Machine-learning estimates, not calculations

* C (Fd-3m), mobile interstitial Si, q = -1, diamond-cubic: surrogate r2SCAN rate-limiting migration barrier 3.6 eV